Cs<sub>2</sub>Cu<sub>2</sub>TeS (Pmmn), Te_Cs–Cs_Te double antisite, charge: 0; ML-r²SCAN; formation energy of a close antisite pair: 3.26 eV
YMg<sub>14</sub>Sb (Amm2); ML-PBEsol; formation energy per atom: -0.06 eV/atom
Li<sub>5</sub>Mn<sub>9</sub>TiO<sub>20</sub> (P1), Mn_Ti–Ti_Mn double antisite, charge: 0; ML-r2SCAN+U; formation energy of a close antisite pair: 0.05 eV
ZnRuF<sub>7</sub> (C2/c), Zn on the F site; ML-r2SCAN+rVV10 with HSE06 band edges (remark: further charges may be stable); acceptor ionization energy (0/-): 3.46 eV
LaGeAsO6 (P312); ML-r²SCAN; predicted VBM–CBM gap: 4.62 eV
(1 0 0) Ti<sub>4</sub>Nb<sub>2</sub>SiGe surface (I4/mmm); ML-r²SCAN; work function: 4.12 eV
YNi<sub>4</sub>Pd<sub>2</sub> (P4<sub>2</sub>/mnm); ML-r²SCAN; average linear thermal expansivity at T = 300 K: 12.3 ppm/°C
Sn (Im-3m), Ir at infinite dilution; ML-r²SCAN; solution energy relative to the elemental solute: 0.24 eV
a-Al<sub>2</sub>O<sub>3</sub> covered by Pd<sub>3</sub>Zr; ML-r²SCAN (remark: a learned potential made the glass); W<sub>sep</sub> (unrelaxed): 1.59 J/m2
ZnCdSe (18.75% Zn)/InAlAs (87.5% In) interface (substrate: GaAs<sub>0.25</sub>Sb<sub>0.75</sub>(110)); ML-HSE06+SOC (remark: this method failed a lab check); valence-band offset (Zn<sub>0.1875</sub>Cd<sub>0.8125</sub>Se minus In<sub>0.875</sub>Al<sub>0.125</sub>As): -0.80 eV
amorphous 68.4ZrO<sub>2</sub>–27Y<sub>2</sub>O<sub>3</sub>–4.6Nb<sub>2</sub>O<sub>5</sub> (mol%); ML-r²SCAN (remark: a learned potential made the glass); ε(0): 22.2
BaTiO<sub>3</sub>/Sr<sub>0.5</sub>Pb<sub>0.5</sub>HfO<sub>3</sub> interface (substrate: GdScO<sub>3</sub>(001)); an ML model of a dielectric-dependent hybrid+SOC (remark: this method failed a lab check); conduction-band offset (Sr<sub>0.5</sub>Pb<sub>0.5</sub>HfO<sub>3</sub> minus BaTiO<sub>3</sub>): 1.32 eV
WSe<sub>3</sub>O<sub>12</sub> (R-3), temperature: 300; ML-r2SCAN+rVV10; isotope-pure κ<sub>ph</sub> at T = 300 K, averaged over directions (BTE, r2SCAN): 3.4 W/(m K)
Ca<sub>2</sub>Pd<sub>2</sub>Sb (Fdd2); ML-r²SCAN; plasma frequency ω<sub>p</sub>: 1.74 eV
amorphous Sm0.7Hf0.3O1.65 on GaN; ML-r2SCAN with hybrid band edges (remark: a learned potential made the glass; this method failed a lab check; 4f levels left out); conduction band offset (Sm<sub>0.7</sub>Hf<sub>0.3</sub>O<sub>1.65</sub> relative to GaN): 1.50 eV
SrSnGe<sub>2</sub>O<sub>6</sub> (C2/c); ML-HSE06, on the structure from r2SCAN+U; electronic contribution to the dielectric constant: 3.56
KTaO<sub>3</sub>/CaTiO<sub>3</sub> interface (substrate: LaAl<sub>0.75</sub>Lu<sub>0.25</sub>O<sub>3</sub>(001)); an ML model of a dielectric-dependent hybrid+SOC (remark: this method failed a lab check); valence-band offset (KTaO<sub>3</sub> minus CaTiO<sub>3</sub>): -0.22 eV
amorphous Zr<sub>35</sub>Ni<sub>38</sub>Cu<sub>19</sub>W<sub>8</sub>; ML-r²SCAN (remark: a learned potential made the glass; the modulus is about 15% above a fully relaxed glass's); elastic modulus (E): 100 GPa
amorphous 53.3Ta<sub>2</sub>O<sub>5</sub>–33.6Al<sub>2</sub>O<sub>3</sub>–13.1BaO (mol%); ML-r2SCAN+rVV10 (remark: a learned potential made the glass); elastic modulus (E): 94 GPa
HfVAs (P2<sub>1</sub>/m); ML-r²SCAN; predicted VBM–CBM gap: 0.00 eV
amorphous Si<sub>27</sub>B<sub>38</sub>H<sub>15</sub>N<sub>20</sub> (1.911 g/cc); ML-r2SCAN+rVV10 (remark: a learned potential made the glass); formation energy per atom: -0.22 eV/atom
chalcopyrite MgGeP<sub>2</sub>(110)/sodalite-type Ca<sub>4</sub>Al<sub>6</sub>O<sub>13</sub>(100) interface; ML-r2SCAN+rVV10 (remark: this method failed a lab check); work of separation W<sub>sep</sub>: 0.95 J/m2
single-layer MoS<sub>2</sub>/NiTe<sub>2</sub> interface; ML-r2SCAN+rVV10; W<sub>ad</sub> (unrelaxed): 0.30 J/m2
SrZr<sub>0.5</sub>Hf<sub>0.5</sub>O<sub>3</sub>/Sr<sub>0.5</sub>Pb<sub>0.5</sub>Zr<sub>0.75</sub>Ti<sub>0.25</sub>O<sub>3</sub> interface (substrate: SrSnO<sub>3</sub>(001)); an ML model of a dielectric-dependent hybrid+SOC (remark: this method failed a lab check); valence-band offset (SrZr<sub>0.5</sub>Hf<sub>0.5</sub>O<sub>3</sub> minus Sr<sub>0.5</sub>Pb<sub>0.5</sub>Zr<sub>0.75</sub>Ti<sub>0.25</sub>O<sub>3</sub>): -1.33 eV
(0 1 1) TiTa<sub>2</sub>C<sub>2</sub> surface (Immm); ML-r2SCAN+rVV10; work function: 3.90 eV
α-Al(110)/tetragonal GeO<sub>2</sub>(100) interface; ML-r2SCAN+rVV10 (remark: this method failed a lab check); work of separation W<sub>sep</sub>: 2.11 J/m2
AlGaAs (75% Al)/In<sub>0.8125</sub>Al<sub>0.1875</sub>As<sub>0.5</sub>P<sub>0.5</sub> interface (substrate: AlAs(001)); ML-HSE06+SOC (remark: this method failed a lab check); conduction-band offset (In<sub>0.8125</sub>Al<sub>0.1875</sub>As<sub>0.5</sub>P<sub>0.5</sub> minus Al<sub>0.75</sub>Ga<sub>0.25</sub>As): -0.40 eV
(0 1 0) Ba(As<sub>3</sub>)<sub>2</sub> surface (Fddd); ML-r²SCAN; surface energy per unit area: 0.35 J/m2
Sc<sub>2</sub>Rh<sub>3</sub>Ag<sub>2</sub> (R3m); ML-r²SCAN; bulk elastic modulus: 141 GPa
(1 0 1) Au<sub>2</sub>ZnSiTeSe<sub>3</sub> surface (Cm), from the bulk band edges; ML-r²SCAN; ionization potential (IP): 5.26 eV
Ca6ZrO8 (Fm-3m); ML-r2SCAN and r2SCAN+rVV10; electronic contribution to the dielectric constant: 3.41
RuIr<sub>2</sub>O<sub>7</sub> (C2/c); ML-r2SCAN+rVV10; predicted VBM–CBM gap: 0.00 eV